Estimates for ideal, clean interfaces

compound	theory	remark	work of separation [J/m²]
TiAl(001) (P4/mmm)/LaCuO3(01-12) (R-3c)	surrogate r²SCAN+rVV10	-	9.4
V3B2(100) (P4/mbm)/Zn2PN3(100) (Cmc2_1)	surrogate r²SCAN+rVV10	this method failed a lab check: work of separation	2.8
Nb5Si3(110) (I4/mcm)/Ti(0001) (P6_3/mmc)	surrogate r²SCAN+rVV10	-	4.9
I4/mmm WSi2(101) on P42/mnm ZnF2(100)	surrogate r²SCAN+rVV10	this method failed a lab check: work of separation	1.1
F-43m BAs(111)B on R-3m GaGeTe(0001)	surrogate r²SCAN+rVV10	-	0.4
LaSe(100) (Fm-3m)/DyH2(111) (Fm-3m)	surrogate r²SCAN+rVV10	-	1
NiB(010) (Cmcm)/Cu3TaTe4(110) (P-43m)	surrogate r²SCAN+rVV10	this method failed a lab check: work of separation	0.9
YB2(11-20) (P6/mmm)/CoGe2(201) (Cmce)	surrogate r²SCAN+rVV10	-	2.8